Estimates, from a fitted model

For each compound: ML-estimated Young modulus [GPa]; ML-estimated formation enthalpy [eV/atom]; ML-estimated thermal conductivity k [W/mK]
N0.0495Ta0.2805Fe0.22Pb0.45 is 100 0.04 2.04
Ti2AlC0.19N0.81 (space group P6_3/mmc) is 280 -1.12 26.8
Mo0.6Zr0.4N (space group Fm-3m) is 380 -1.03 15.4
B4N is 490 -0.45 95
Ti5SiB2 is 280 -0.72 21.1
Gd4Si2Te3O7 is 110 -2.94 2.36
Zn3Bi2 is 40 -0.02 1.81
LiTmSiBi2O7 is 110 -2.41 1.21
GdAu3C3 is 90 0.12 9.4
Zr0.4Hf0.6Sb is 140 -0.80 11.1
ZnTiNi2Sb1.25Sn0.75 is 140 -0.47 6.7
La2Ta5 is 80 0.06 6.0
Gd0.4Y0.6B5.9 is 230 -0.46 33.7
Ti0.17V0.83C is 470 -0.61 27.2
Co2O3 (space group R-3c) is 330 -1.27 18.3
Ti0.54Zr0.0044Ta0.2156V0.24C is 480 -0.82 19.7
Yb5Mg5Al12Fe4Si6 is 150 -0.43 2.19
LaRh5 (space group F-43m) is 180 -0.26 21.9
Ti0.4Hf0.6N is 420 -1.90 41.6
KNbO2 is 220 -2.39 9.6
Zr3Ti2N3O2 is 320 -2.32 14.7
Nd3Cd0.7In0.3 is 51 -0.28 5.7
YAs2 is 110 -1.05 5.3
KTiNbN is 120 -0.77 16.9